Approximate values from a learned model (not calculations)

ML-r2SCAN with HSE06 band edges run on MgTi2O2(AsO4)2 (space group P21/c), Ti on Mg's site, in the growth that favours it most (remark: further charges may be stable) finished: formation energy ΔE_f with the Fermi level at the center of the bandgap = -0.3 eV
ML-HSE06 run on Ca₂ZnAs₂ (space group Cmc2₁) finished: formation energy = -1.1 eV per atom
ML-r2SCAN run on CsWMoO6F (space group P1) finished: ε_inf = 3.6
ML-HSE06 run on gallium-antimony-sulfur glass (12 at.% Ga, 9 at.% Sb and 79 at.% S) (remark: a learned potential made the glass) finished: estimated E_g (without band tails) = 2.0 eV
ML-RPBE run on (111) L12 Fe₃Ge surface finished: RPBE-calculated sulfur adsorption energy ΔE_S* = -1.6 eV
ML-r2SCAN+rVV10 run on amorphous Hf44Ta24Nb18B14 oxide (remark: a learned potential made the glass) finished: energy of formation from the elements = -3.2 eV per atom
ML-r2SCAN run on amorphous SiO₂/HfO₂ with a mixed-oxide dipole layer (50% Ga, 50% Y, 3.6×10¹⁴ cations/cm²) (remark: a learned potential made the glass; this method failed a lab check; the HfO2 is largely crystalline) finished: change in threshold voltage = -0.17 V
ML-r2SCAN+rVV10 run on amorphous Si53As47 (remark: a learned potential made the glass) finished: energy of formation from the elements = 0.0 eV per atom
ML-HSE06 run on C₁₆H₁₂Cl₂BN₈ (space group P1̄) finished: estimated energy gap = 1.6 eV
ML-r2SCAN+rVV10 run on ZrIrP₂ (space group P4/mmm) finished: estimated energy gap = 0.0 eV
ML-r2SCAN run on MgBeCu₄SO₉ (space group P3m1) (remark: without LO-TO splitting) finished: highest optical phonon frequency at Γ = 1075 1/cm
ML-r2SCAN+rVV10 with HSE06 band edges run on ML BiOBr contacted by Ru(101̄1) (remark: this method failed a lab check) finished: Schottky barrier Φ_n = -0.5 eV